Estimates, from a fitted model

ML-estimated melting temperature T_m [kelvin]
terbium sulfide (Tb$_3$S$_4$), 2129
SeOBr2, 284
calcium rubidium aluminum fluoride (CaRbAlF$_6$), 1249
cesium indium chloride (Cs$_3$InCl$_6$), 900
Ga$_3$Ag$_3$Ge$_2$Se$_2$S$_6$, 1077
PrRb3I6, 882
SOF2, 164
Bi2Ir3Se2 (C2/m), 1317
rubidium europium indium chloride (Rb$_3$Eu$_3$InCl$_{15}$), 840
samarium strontium sulfide (Sm$_{1.99}$Sr$_{0.01}$S$_3$), 2019
BaKF3, 1324
Cs2NaScF6, 1128
Hg$_2$SrSi$_2$O$_7$, 1303
vanadium silicide (VSi), 1995
BaTiAl$_2$ intermetallic, 1356
tetragonal Tb$_{26}$Al$_9$Ni$_8$ intermetallic (P4/mbm), 1145